Task: estimate the ML-r2SCAN meta-GGA result for Nb3O10RbSr2 (space group P4/mmm).
Answer: shear modulus 46.6 GPa